Rough figures, taken from calculations and perturbed at random.

Checked the approximate HSE06 hybrid DFT Eb (energy released on pairing) for Fermi energy at mid-gap for Si on Ga's site next to a vacancy of Ga in InGaZnO4 (P2/m, an ordered alloy) (remark: Si_Ga–v_Ga can rearrange into a lower defect; the host may rearrange around v_Ga(0); v_Ga can rearrange into a lower defect) and got 1.1 eV.
Density functional theory with approximate HSE06 hybrid DFT puts the Eb (energy released on pairing) for Fermi level at the host's own trapped hole's level for an Y–vacancy defect pair (Y(Zr)–V(O)) in monoclinic zirconium oxide (P21/c) (remark: the host may rearrange around Y_Zr(+1)) at 0.0 eV.
Note that the approximate PBE0 Eb (energy released on pairing) for (V(Ge)–H(i))[+] from V(Ge)[0] + H(i)[+] for a vacancy–H defect pair (V(Ge)–H(i)) in alpha-quartz germanium oxide (remark: v_Ge–H_i(+1) can rearrange into a lower defect; v_Ge–H_i can rearrange into a lower defect; v_Ge can rearrange into a lower defect) is about 1.98 eV.
Going by approximate r2SCAN meta-GGA, the Eb (energy released on pairing) for (Cd(In)–P(In))[-] from Cd(In)[-] + P(In)[0] for a Cd–P defect pair (Cd(In)–P(In)) in InP (indium(III) phosphide) should be about 0.15 eV.
Q: What is the approximate PBE0 Eb (energy released on pairing) for (Al(Si)–Al(Si))[2+] from Al(Si)[+] + Al(Si)[+] for an Al–Al defect pair (Al(Si)–Al(Si)) in ZrSiO4 (zirconium orthosilicate) (I41/amd) (remark: Al_Si–Al_Si(+2) can rearrange into a lower defect; the host may rearrange around Al_Si–Al_Si(+2))? A: 0.9 eV.
In approximate HSE06 hybrid DFT, the Eb (energy released on pairing) for Fermi energy at the conduction band edge associated with a S–Ni defect pair (S(Si)–Ni(i)) in Si (elemental silicon) (remark: S_Si–Ni_i(-1) has rearranged away from the named sites) is about 1.1 eV.
This section concerns Mg on Hf's site next to N on O's site in monoclinic HfO2 (P21/c) (remark: the host may rearrange around Mg_Hf–N_O(+5); Mg_Hf–N_O(+5) may not be converged; the host may rearrange around Mg_Hf(+1)), whose Eb (energy released on pairing) for (Mg(Hf)–N(O))[5+] from Mg(Hf)[+] + N(O)[4+] in approximate HSE06 hybrid DFT is 1.9 eV.
In the case of a C–S defect pair (C(O)–S(O)) in monoclinic hafnium dioxide (remark: a level of C_O–S_O may be missing), the Eb (energy released on pairing) for (C(O)–S(O))[2-] from C(O)[2-] + S(O)[0] from approximate PBE0 is 0.2 eV.
We consider Si on Al's site next to Ti on Al's site in alpha-Al2O3 (R-3c) (remark: some electrons of Si_Al(-2) may be the host's own), for which the approximate r2SCAN meta-GGA Eb (energy released on pairing) for (Si(Al)–Ti(Al))[3-] from Si(Al)[2-] + Ti(Al)[-] is 0.1 eV.
The approximate r2SCAN meta-GGA prediction for the Eb (energy released on pairing) for (Be(B)–Si(B))[2-] from Be(B)[-] + Si(B)[-] of a Be–Si defect pair (Be(B)–Si(B)) in h-boron nitride (remark: Be_B–Si_B(-2) may not be converged) is 0.56 eV.
With exchange and correlation described by approximate r2SCAN meta-GGA, the Eb (energy released on pairing) for (Cl(S)–V(W))[-] from Cl(S)[+] + V(W)[2-] for a Cl–vacancy defect pair (Cl(S)–V(W)) in 2H-tungsten disulphide (P63/mmc) is 2.1 eV.
